Machine-learning estimates, not calculations

Formula	Symmetry	System	Functional	Remark	Result
alpha-SnO	P4/nmm	O on Sn's site next to Zr on Sn's site	ML-HSE06	-	binding energy for all-neutral constituents 0.3 eV
Si	-	Nb_Si-V_Si pair with charge -1, diamond-cubic	ML-predicted r2SCAN	-	activation energy for migration 2.15 eV
2H-MoS2	-	nearest-neighbour configuration of Al substituting for Mo and a single N atom replacing S	ML-estimated HSE06	-	neutral binding energy 0.43 eV
MgO	Fm-3m	complex of substitutional lithium on the magnesium sublattice and a cobalt interstitial	ML-predicted HSE06	shallow levels aren't counted	E(+2/+1) − E_VBM 1.54 eV
β-Ga2O3	C2/m	Fe at a Ga site paired with Fe substituting for Ga	ML-predicted HSE06	-	binding energy (positive if they attract) (Fe_Ga(0) + Fe_Ga(+1) → Fe_Ga–Fe_Ga(+1)) 0.13 eV
HfO2	Pca21	Fe on Hf's site next to S on O's site	ML-HSE06	-	binding energy at E_F = the host's own trapped hole's level 0.72 eV
quartz-type GeO2	-	Li_Ge-Ni_i complex	ML-predicted HSE06	-	charge-neutral pair binding energy 4.98 eV
bixbyite Sc2O3	-	As_Sc substitution beside an Al atom occupying a Sc site	surrogate HSE06	shallow levels aren't counted	transition level above valence band (-2/-4) 5.52 eV
fcc Cu	-	vacancy-mediated N_Cu (V_Cu partner)	estimated r2SCAN	-	migration barrier 1.05 eV
monoclinic ZrO2	-	first-neighbour pair formed by Ca at a site normally held by Zr and a single Fe interstitial	estimated HSE06	shallow levels aren't counted	transition level above valence band (+3/+1) 0.57 eV
β-Si3N4	-	Ga on N's site next to Hf on Si's site	estimated HSE06	-	binding energy of the +4 complex 1.57 eV
zincite (ZnO)	-	Zn_i-Zn_i complex	ML-estimated HSE06	-	binding energy (positive if they attract) (Zn_i(+2) + Zn_i(+2) + 2 e⁻ → Zn_i–Zn_i(+2)) -0.53 eV
wurtzite AlN	-	As on N's site next to Sn on Al's site	estimated HSE06	-	neutral complex dissociation energy 0.58 eV
cubic InP	F-43m	Te in place of one P atom next to a W atom occupying an In site	ML-predicted HSE06	-	binding energy (attraction positive) for Te_P(+1) + W_In(+2) → Te_P–W_In(+3) -0.68 eV
3C-SiC	-	Sb_C substitution paired with a C vacancy	estimated HSE06	-	E_B (neutral) 1.97 eV
alpha-quartz SiO2	-	complex of sodium on the silicon site and a P_Si substitution	ML-predicted HSE06	-	complex binding energy with E_F at the valence band's top -0.02 eV
sapphire (Al2O3)	-	Ni interstitial beside Y at an Al site	ML-predicted HSE06	shallow levels aren't counted	+3/+2 ionization level above the VBM 0.85 eV
α-GaN	-	substitutional tin on the gallium sublattice beside substitutional arsenic on the gallium sublattice	ML-HSE06	-	Fermi-level-dependent binding energy at the valence band's top -0.9 eV
ZrSiO4	I41/amd	diffusing I interstitials, q = +3, zircon-type	estimated r2SCAN	-	hopping barrier for long-range diffusion 0.86 eV
sinoite (Si2N2O)	-	Cl replacing an O atom paired with W replacing a Si atom	ML-predicted HSE06	shallow levels aren't counted	+1/0 level relative to the VBM 4.22 eV
tetragonal SrTiO3	-	Ga_Ti substitutional defect with the V_Sr defect as its nearest neighbour	surrogate HSE06	-	binding energy associated with Ga_Ti(0) + v_Sr(0) → Ga_Ti–v_Sr(0) 0.55 eV
rock-salt TiN	-	Sc substituting N and migrating via a N vacancy	ML-estimated r2SCAN	-	activation energy for migration 3.58 eV
zinc-blende GaAs	-	substitutional Be on the Ga site immediately neighbouring the As-on-Ga substitution	ML-predicted HSE06	shallow levels aren't counted	ε(+1/0) − E_V 0.71 eV
rhombohedral YOF	-	+2 state of interstitial Be	surrogate HSE06	-	migration barrier 1.19 eV
cubic BN	-	complex of substitutional C on the B sublattice and Cl in place of one N atom	estimated HSE06	-	fixed-charge binding energy (q = 0) 3.03 eV
c-In2O3	-	single Fe interstitial as a nearest neighbour of a vacancy left by a missing In atom	ML-estimated HSE06	shallow levels aren't counted	transition level above valence band (+1/-1) 1.69 eV
SiGe, ordered as zinc blende (the real alloy is random)	-	N occupying one Si site as a nearest neighbour of interstitial O	ML-estimated HSE06	-	binding energy (positive if they attract) (N_Si(-1) + O_i(0) → N_Si–O_i(-1)) 0.79 eV
fluorite CeO2	-	Be on Ce's site next to P on O's site	ML-predicted HSE06	-	stabilization energy of the pair in Be_Ce(-2) + P_O(+5) → Be_Ce–P_O(+3) 4.26 eV
CuAu-I ordered InGaAs2	-	interstitial vanadium paired with gallium on the indium site, modeled as an ordered alloy	ML-estimated HSE06 hybrid DFT	shallow levels aren't counted	(+3/+2) CTL above the VBM 0 eV
fluorite CaF2	-	first-neighbour pair formed by In on the Ca sublattice and the Si_Ca substitutional defect	ML-predicted HSE06	-	binding energy with pair and constituents neutral 0.86 eV
zinc-blende GaSb	-	Zn on Ga's site next to interstitial Cu	ML-HSE06	-	fixed-charge binding energy (q = 0) 0.36 eV
2H-WSe2	-	Mo on the W site beside substitutional Cu on the W sublattice	estimated HSE06	-	binding energy of the complex formed via Cu_W(0) + Mo_W(0) → Cu_W–Mo_W(0) -0.01 eV